Surrogate-model predictions

gallium phosphide GaP, substitutional Ca impurity at the Ga site neighboring an interstitial F atom | surrogate HSE06 | Eb (> 0 is attractive) for (Ca_{Ga}-Fᵢ)[2-] formed from Ca_{Ga}[-] + Fᵢ[-] 0.13 eV
2H-WSe₂, substitutional Re impurity at the W site neighboring a Se interstitial | ML-HSE06 | Eb (> 0 is attractive) for (Re_{W}-Seᵢ)[0] formed from Re_{W}[0] + Seᵢ[0] 0.29 eV
tetragonal SrTiO3 [I4/mcm], Ga on O's site next to interstitial Li | estimated HSE06 | Eb (> 0 is attractive) for (Ga_{O}-Liᵢ)[4+] formed from Ga_{O}[3+] + Liᵢ[+] 0.06 eV
cubic Y₂O₃, substitutional Sr impurity at the Y site neighboring a substitutional Zn impurity at the Y site | ML-HSE06 | Eb (> 0 is attractive) for (Sr_{Y}-Zn_{Y})[4-] formed from Sr_{Y}[-] + Zn_{Y}[3-] -0.6 eV